Within ML-r²SCAN, Co3Sr2 (space group R-3m) is found to have an ωp of 2.96 eV. an orthorhombic perovskite YScO3(001)/orthorhombic SrZrO3(010) junction was studied in ML-r2SCAN+rVV10 (remark: this method failed a lab check), where its work of separation equals 2.46 J/m². LaZnAl11O19 (space group P63mc) was studied in ML-r²SCAN, where its effective mass of electrons equals 0.73 m_e. Within ML-PBEsol, orthorhombic BeFe3SiB4 (space group Imm2) is found to have a bulk elastic modulus of 254 GPa. GaS (space group R3m) (at 300 K) was studied in ML-r2SCAN+rVV10, where its lattice contribution to thermal conductivity in the isotopically pure limit equals 29.8 W/m·K. Within an ML model of a dielectric-dependent hybrid + spin-orbit coupling, YInO3/KNbO3 on CaTiO3(001) (remark: this method failed a lab check) is found to have a valence band discontinuity ΔEv (positive if higher in the first layer) of 0.32 eV. TaPd3 on Si(110) was studied in ML-r²SCAN, where its specific interface energy γi equals 0.07 J/m². Within ML-r²SCAN, tetragonal Al17ZnPt9 (space group I-4m2) is found to have a shear modulus μ of 42.2 GPa. Within ML-r2SCAN+U, Fe11Te16 (space group R-3m) is found to have a formation energy of -0.04 eV per atom. Within ML-r²SCAN, triclinic MgCa2AsP (space group P-1) (at 300 K) is found to have a lattice contribution to thermal conductivity in the isotopically pure limit of 2.67 W/m·K. The (104) facet of tetragonal AlIr4Ge4 (space group P-4c2) was studied in ML-RPBE, where its OH adsorption energy (RPBE) equals -0.50 eV. Within ML-r2SCAN+rVV10, 1L WSe2 in contact with TiN(110) is found to have a work of separation without relaxation of 1.03 J/m².